Estimated by a model fitted to DFT

According to surrogate r²SCAN+rVV10, SiO2(001) [P4_12_12] with a tetragonal MnF2(100) overlayer has a W_sep of 1.55 J/m2.

According to surrogate r²SCAN+rVV10, rhombohedral NiTiO3(0001) with a 413 MAX phase AlTi4N3(0001) overlayer (remark: this method failed a lab check: work of separation) has a W_sep of 4.23 J/m2.

According to surrogate r²SCAN+rVV10, trigonal HfSe2(0001) with a CsCl-type TbZn(111) overlayer (remark: this method failed a lab check: work of separation) has a W_sep of 1.68 J/m2.

At the surrogate r²SCAN+rVV10 level, tetragonal SnF4(001) with a tetragonal HfO2(001) overlayer shows a W_sep of 0.39 J/m2.

At the surrogate r²SCAN+rVV10 level, cubic Co2MnSi(211) with a L12 HfIr3(100) overlayer shows a W_sep of 4.96 J/m2.

At the surrogate r²SCAN+rVV10 level, TaN(10-10) [P-6m2] with a cubic ScAs(100) overlayer shows a W_sep of 0.95 J/m2.

According to surrogate r²SCAN+rVV10, Fd-3m ScNi2(100) on Fm-3m K2SnCl6(110) (remark: this method failed a lab check: work of separation) has a W_sep of 1.62 J/m2.

At the surrogate r²SCAN+rVV10 level, cubic Rb2S(110) with a tetragonal CdZnTe2(100) [zincblende (110)] overlayer shows a W_sep of 0.52 J/m2.

According to surrogate r²SCAN+rVV10, hexagonal Mg(0001) with a δ-NbN(100) overlayer has a W_sep of 1.36 J/m2.

At the surrogate r²SCAN+rVV10 level, CuPd(110) on Sr2TiO4(001) (K2NiF4 structure) (remark: this method failed a lab check: a work of adhesion's change between two substrates) shows a W_sep of 1.07 J/m2.

At the surrogate r²SCAN+rVV10 level, hexagonal NbB2(10-11) with a tetragonal Hf3Ge2(110) overlayer shows a W_sep of 3.34 J/m2.

At the surrogate r²SCAN+rVV10 level, cubic MgAu(111) with an orthorhombic HfSi2(021) overlayer shows a W_sep of 1.99 J/m2.